This document contains no calculations or measurements, only machine-learned estimates of what each named method would give. Some random noise has been added.

The interstitial binding energy (relative to the existing neutral cluster and a distant neutral interstitial, positive if bound) that surrogate HSE06 assigns to diamond-cubic germanium containing an interstitial Au atom attached to the vacancy-dopant cluster Se3V is 2.62 eV.
Method: surrogate HSE06; property: interstitial trapping energy; structure: the Cr interstitial trapped by a dopant-vacancy complex of composition Zn3V in silicon-I (remark: all defects neutral); value: 2.2 eV.
As for a dopant-vacancy complex of composition ZnV in Si (silicon) after capturing a single Cr interstitial, the trap binding energy (last interstitial only, all species neutral, positive if trapped) with surrogate HSE06 comes out at 2.80 eV.
[surrogate HSE06] The incremental binding energy (separate cluster and interstitial minus the combined complex, all neutral) for germanium (Ge) containing interstitial Al attached to a single Se2V defect is 3.3 eV.
Surrogate HSE06 puts the association energy for neutral defects (> 0 is attractive) for the complex formed by a zinc substitutional on silicon and interstitial sulfur in zinc-blende SiGe (an ordered alloy) at 1.2 eV.
Note that the surrogate HSE06 binding energy (positive if they attract) (between neutral defects) for Zn on Ge's site next to interstitial Zn in diamond-cubic Ge (Fd-3m) is 1.80 eV.
For a Mn_Si-Sb_Ge pair in zinc-blende SiGe (ordered alloy), the surrogate HSE06 binding energy E_b (neutral defects, energy cost of separating the pair) is 1.8 eV.
The surrogate HSE06 functional places the E_bind (neutral pair from neutral constituents, energy released on pairing) for the complex formed by a Co atom occupying a Si lattice site and a Sb atom occupying a Si lattice site (CoSi–SbSi) in zinc-blende Si0.5Ge0.5 (ordered alloy structure) at 1.8 eV.
The binding energy (neutral defects, positive means attraction) for a Ca–Cd defect pair (Ca(Si)–Cd(Si)) in diamond cubic silicon, according to surrogate HSE06, is 1.7 eV.
Surrogate HSE06 predicts the interstitial trapping energy (energy before capture minus energy after, neutral charge states throughout) for the Si2V complex in Ge with interstitial S attached to be 3.78 eV.
With surrogate HSE06, the binding energy (positive if they attract) (between neutral defects) for interstitial Ru next to interstitial Zr in zinc-blende SiGe (F-43m, an ordered alloy) is 1.2 eV.
